Machine-learning estimates, not calculations

ZnO (P63mc), vacancy-mediated Fe diffusion, wurtzite, on Zn's site, paired with a vacancy of Zn, charge -3 by ML-predicted r2SCAN => migration barrier 1 eV
rutile (TiO2), Cl_i interstitial beside iron in place of one titanium atom by ML-predicted HSE06 => binding energy (positive if they attract) (Fe_Ti(-1) + Cl_i(0) → Fe_Ti–Cl_i(-1)) 0.35 eV
Sc2O3 (Ia-3), C on O moving with a neighbouring V_O in charge state 0, bixbyite by estimated r2SCAN => diffusion barrier 2.34 eV
4H-SiC, first-neighbour pair formed by B at a site normally held by C and the O-on-Si substitution by surrogate HSE06 => equilibrium binding energy at the valence band's top 2.24 eV
α-Al2O3, single N atom replacing O adjacent to W occupying one Al site by ML-HSE06 => pair binding energy (N_O(-1) + W_Al(-2) → N_O–W_Al(-3)) -0.64 eV
monoclinic HfO2, complex of a F_O substitution and a K_i interstitial by ML-estimated HSE06 => pair binding energy at total charge +2 -0.14 eV
α-quartz SiO2 (P3221), nearest-neighbor pair of a lithium interstitial and a carbon atom occupying a silicon site by estimated HSE06 => binding energy (positive if they attract) (C_Si(+1) + Li_i(+1) → C_Si–Li_i(+2)) -0.51 eV
silicon, Se_Si-Li_i complex by surrogate HSE06 (remark: shallow levels aren't counted) => (+2/+1) level measured from the valence band maximum 0.18 eV
zinc-blende GaSb (F-43m), complex of Cd at a Ga site and a La atom occupying a Ga site by ML-HSE06 (remark: shallow levels aren't counted) => 0/-1 thermodynamic level (from VBM) 0.08 eV
HfZrO4 (Pc), nearest-neighbour configuration of the Fe_Hf substitutional defect and a single F atom replacing O, an ordered alloy by ML-estimated HSE06 (remark: shallow levels aren't counted) => +1/0 level below the conduction band minimum 4.72 eV
SiGe, ordered as zinc blende (the real alloy is random), Nb substituting for Ge and the Li interstitial on neighbouring sites by ML-HSE06 (remark: shallow levels aren't counted) => transition level above valence band (+1/0) 0.67 eV
zinc-blende InP, B on In's site next to Be on In's site by estimated HSE06 => charge-neutral pair binding energy -0.16 eV
ZB GaAs, nearest-neighbor pair of an extra, interstitial K atom and Mn at a Ga site by ML-predicted HSE06 => complex binding energy with E_F at the conduction band's bottom 0.48 eV
germanium, interstitial nickel beside a bismuth atom occupying a germanium site by ML-estimated HSE06 => defect-pair binding energy for Bi_Ge(+1) + Ni_i(0) → Bi_Ge–Ni_i(+1) -0.1 eV
wurtzite AlN, Si_Al-Sr_Al pair by surrogate HSE06 (remark: shallow levels aren't counted) => thermodynamic +1/0 level above the valence band 0.87 eV
zircon (ZrSiO4), Ca_Zr-N_i complex by estimated HSE06 (remark: shallow levels aren't counted) => +1/0 level, VBM-referenced 1.43 eV